Values estimated by a neural network (not first-principles results):

Formula, Functional, Remark, Barrier height Φ_Bn [eV]
monolayer SnS2 on PtTe2, ML-r2SCAN+rVV10 with HSE06 band edges, this method failed a lab check, 0.22